Estimates, from a fitted model

# ML-estimated band gap [electronvolts]; ML-estimated Debye θ [K]; ML-estimated highest phonon frequency [cm⁻¹]
LaHgGeSe4, 2.13 180 280
Sm2Zr2S4.9O2.1, 1.99 330 541
CaSnSe3, 1.40 210 237
NiMn2O3 (Pmmn, orthorhombic), 3.19 510 436
V2.98Nb0.02S4, 0.42 430 396
Gd2ZrSO4, 3.50 390 652
EuHf6N9, 1.58 430 750
TaNO0.98Ge0.02, 2.33 480 853